ML estimates for known or invented materials (not first-principles results)

We ran ML-r2SCAN+rVV10 on Tb4Sc4Si3S18 [P-1] (temperature: 300) and found that its direction-averaged phonon thermal conductivity of the isotopically pure crystal at 300 K from the Boltzmann transport equation with r2SCAN is 1.14 W m-1 K-1.
When Ba6LiGa3SnP4N4 [P3m1] (temperature: 300) is calculated with ML-r2SCAN+rVV10, the direction-averaged phonon thermal conductivity of the isotopically pure crystal at 300 K from the Boltzmann transport equation with r2SCAN is 2.69 W m-1 K-1.
When Zn2Ge2AsP3 [C2] (at 300 K) is calculated with ML-r2SCAN, the κL (isotopically pure) is 30.6 W m-1 K-1.
We ran ML-r2SCAN+rVV10 on CsBeNbSe4 [C2221] (at 300 K) and found that its κL (isotopically pure) is 0.86 W m-1 K-1.